Neural-network predictions for real and hypothetical materials:

Calculations on Sr2Ni3Sn4 (space group Fmmm) with ML-r2SCAN yield a plasmonic quality −ε1/ε2 at 633 nm of 0.2.
Calculations on In4Au3 (space group Immm) with ML-r2SCAN yield a plasmonic quality −ε1/ε2 at 633 nm of 1.1.
Calculations on Zr2Ag3AuAl4 (space group Pnma) with ML-r2SCAN yield a plasmonic quality −ε1/ε2 at 633 nm of 0.0.
With ML-r2SCAN, we obtain for Al20Zn9Ga3W2 (space group P3m1) a plasmonic quality −ε1/ε2 at 633 nm of 0.2.
With ML-r2SCAN, we obtain for Ni2RhAl3 (space group P4/mmm) a plasmonic quality −ε1/ε2 at 633 nm of 0.2.
Calculations on Au3Sb2Te2 (space group C2/m) with ML-r2SCAN yield a plasmonic quality −ε1/ε2 at 633 nm of 0.3.
With ML-r2SCAN, we obtain for Zr6RuRh2 (space group Amm2) a plasmonic quality −ε1/ε2 at 633 nm of 0.1.
Calculations on MnPt5 (space group P-62m) with ML-r2SCAN yield a plasmonic quality −ε1/ε2 at 633 nm of 0.5.
With ML-r2SCAN, we obtain for MgMoIr2 (space group I4/mmm) a plasmonic quality −ε1/ε2 at 633 nm of 0.0.
Calculations on MgAg6Zn5 (space group Cmmm) with ML-r2SCAN yield a plasmonic quality −ε1/ε2 at 633 nm of 3.3.
Calculations on TaZrRe2 (space group Fm-3m) with ML-r2SCAN yield a plasmonic quality −ε1/ε2 at 633 nm of 0.0.
Calculations on Mg3Rh2Au (space group P4/mmm) with ML-r2SCAN yield a plasmonic quality −ε1/ε2 at 633 nm of 0.7.
Calculations on Sc3Pt2Ga3 (space group Cmcm) with ML-r2SCAN yield a plasmonic quality −ε1/ε2 at 633 nm of 0.2.
Calculations on Ba5Zn4Ga (space group P4/mmm) with ML-r2SCAN yield a plasmonic quality −ε1/ε2 at 633 nm of 0.5.
Calculations on Pd4AuGa3 (space group Pmm2) with ML-r2SCAN yield a plasmonic quality −ε1/ε2 at 633 nm of 0.4.
Calculations on YPdTl (space group P-62m) with ML-r2SCAN yield a plasmonic quality −ε1/ε2 at 633 nm of 0.0.